ML-r²SCAN gives Nb3In3Ge6S16O8 (P-1, no. 2) a B0 of 24 GPa.